Surrogate-model predictions for possibly hypothetical materials (not first-principles results)

Formula; Space group; Functional; Result
orthorhombic Tl2Ca2O5; Cmc2_1, #36; ML-DFT (r2SCAN); electronic permittivity by r2SCAN 5.0
Mg2Zn2Hg2Te3Se3; Cc; ML-hybrid DFT (HSE06); electronic permittivity 6.9
trigonal Rb3MgHg2F9; P-3m1, #164; ML-hybrid DFT (HSE06); electronic permittivity 2.4
BaCuF4; Fddd; ML-hybrid DFT (HSE06); electronic permittivity 2.3
CsBa2SiO4F; I4/mcm; ML-DFT (r2SCAN); electronic permittivity by r2SCAN 3.1
monoclinic BaAl2GeAs4; Pc, #7; ML-r²SCANh; electronic permittivity 9
tetragonal NaBa4Al2B8S18Cl3; P4_2nm, #102; ML-DFT (r2SCAN); electronic permittivity by r2SCAN 4.0
triclinic Sr7Mg3As2S7; P-1, #2; ML-DFT (r2SCAN); electronic permittivity 5.0
tetragonal KAu2As; I-42d, #122; ML-DFT (r2SCAN); electronic permittivity by r2SCAN 12
CaMnO2; C2/m; ML-hybrid DFT (HSE06); electronic permittivity 3.9
orthorhombic NaLi2SbO4; Pmn2_1, #31; ML-DFT (r2SCAN); electronic permittivity 2.8
orthorhombic Bi2SO6; Cmce, #64; ML-HSE06, on the structure from r²SCANh; electronic permittivity in HSE06 4.9
BaAl2Cl8; P2/c; ML-hybrid DFT (HSE06); electronic permittivity 2.6
B5Se3S2Cl5; R3m; ML-hybrid DFT (HSE06); electronic permittivity 3.7
tetragonal K4W2OCl10; I4/mmm, #139; ML-hybrid DFT (HSE06); electronic permittivity 3.2
triclinic gallium sesquisulfide; P1, #1; ML-DFT (r2SCAN); electronic permittivity by r2SCAN 5.4